Please note that all values here are machine-learned estimates of the indicated method's results, not actual calculations or measurements. Some random noise has been added.

In estimated HSE06, the pair stabilization energy (energy saved by combining two neutral defects into a neutral complex) associated with a pair of adjacent defects in germanium comprising substitutional Pd and one Al atom in an interstitial position is about 2.76 eV.
Our estimated r2SCAN estimate of the segregation energy (negative when the best interface site is more stable than a site inside the semiconductor) for Se at a site normally held by Si placed at the amorphous Hf0.9Si0.1O1.45N0.36-on-SiGe(001) interface (remark: an idealized interface; a learned potential made the glass) is about -1.4 eV.
In this work, the interfacial work of separation for a film of Pt(111) on Ta3N5(110) (pseudobrookite structure) with S at 8.9 atoms per nm² at the interface (remark: not checked against measurements) at the estimated r2SCAN level is 0.06 J/m2.
At the estimated r2SCAN+rVV10 level, the impurity-modified work of separation for Sn(100) bonded to rock salt-type VC(110) with 6.9e14 atoms/cm² of C in between (remark: this method has passed no lab check, and failed one on pairs that react) is about 0.9 J/m².
This section concerns interstitial Au at an interface site in the GdSi2/Si(001) stack (remark: an idealized interface), whose dopant segregation energy (best interface site relative to the semiconductor interior, negative if the interface is preferred) in estimated r2SCAN is about -3.9 eV.
At the estimated HSE06 level, the interstitial binding energy (relative to the existing neutral cluster and a distant neutral interstitial, positive if bound) for the Sn4V complex in germanium with an interstitial Co atom attached is 2.0 eV.
For a complex of interstitial Hf and an extra Ta atom between lattice sites at nearest-neighbour separation in Si (Fd-3m) (remark: all defects neutral), estimated HSE06 gives the binding energy as about 1.32 eV.
The estimated HSE06 prediction for the total binding energy (fully separated minus clustered, neutral charge states throughout) of the vacancy-dopant cluster As2B2V in silicon is 5.0 eV.
[estimated r2SCAN] The work of adhesion (energy per area to part the interface into relaxed surfaces, leaving the impurity where the energy is lower) for the Ag(001)/rutile-type IrO2(101) interface with 0.50 ML of S (remark: not checked against measurements) is 1.0 J/m².
Question: For germanium containing an extra vanadium atom between lattice sites attached to a vacant site bordered by three Al in substitutional positions, what is the trap binding energy (last interstitial only, all species neutral, positive if trapped) in estimated HSE06? Answer: 2.83 eV.
For an overlayer of Ag(111) on TaN-ended ε-Fe2N-type Ta2N(-12-11) with an amount of C equivalent to 0.47 ML at the buried interface (remark: not checked against measurements), the relaxed work of separation (cost per unit area of detaching the film, with the impurity on the more favourable face) expected from estimated r2SCAN is 1.19 J/m2.
Question: For an interface holding 3.5 atoms/nm² of Cl between Al(111) and C40-type TaSi2(11-21) (remark: this method has passed no lab check, and failed one on pairs that react), what is the work of separation after relaxation in estimated r2SCAN+rVV10? Answer: 1.0 J/m².
